At the ML-r2SCAN+rVV10 level, amorphous La17.2Si13.4Al6.7O62.7 (remark: a learned potential made the glass) shows a mass density of 4.60 g/cm^3. At the ML-r²SCAN level, amorphous titanium-cobalt-tungsten-niobium (39 at.% Ti, 30 at.% Co, 22 at.% W and 9 at.% Nb) (remark: a learned potential made the glass) shows a mass density of 9.53 g/cm^3. At the ML-r2SCAN+rVV10 level, amorphous In24Si7.8Sn3Ta2.2O63 (remark: a learned potential made the glass) shows a mass density of 6.06 g/cm^3. At the ML-r2SCAN+rVV10 level, amorphous Si25.6Ba6.1Al4.3O63.9 (remark: a learned potential made the glass) shows a mass density of 2.98 g/cm^3. According to ML-r2SCAN+rVV10, amorphous Ta62W38 oxide (remark: a learned potential made the glass) has a mass density of 6.49 g/cm^3. According to ML-r2SCAN+rVV10, amorphous In48Sn43Zn9 oxide (remark: a learned potential made the glass) has a mass density of 6.69 g/cm^3. At the ML-r2SCAN+rVV10 level, amorphous Ge29Si3S54Se14 (remark: a learned potential made the glass) shows a mass density of 2.87 g/cm^3. According to ML-r2SCAN+rVV10, amorphous Hf21.7Al10.3Sc3.6O64.3 (remark: a learned potential made the glass) has a mass density of 7.55 g/cm^3. According to ML-r2SCAN+rVV10, amorphous Sn53W47 oxide (remark: a learned potential made the glass) has a mass density of 6.16 g/cm^3. At the ML-r2SCAN+rVV10 level, amorphous Hf45Mg43Fe12 oxide (remark: a learned potential made the glass) shows a mass density of 6.86 g/cm^3. At the ML-r2SCAN+rVV10 level, amorphous Ta17.4Si7Ti6.1O69.6 (remark: a learned potential made the glass) shows a mass density of 5.73 g/cm^3. At the ML-r2SCAN+rVV10 level, amorphous Ta18.2Nb6.6Pb6.6O68.6 (remark: a learned potential made the glass) shows a mass density of 7.03 g/cm^3.